Machine-learning estimates, not calculations

Crystal, Symmetry, Case, Theory, Binding energy (positive if they attract) (C_W(-2) + Nb_W(-1) → C_W–Nb_W(-3)) [eV]
2H-WSe2, "P6_3/mmc, #194", nearest-neighbor C(W)–Nb(W) pair, ML-estimated HSE06, -0.7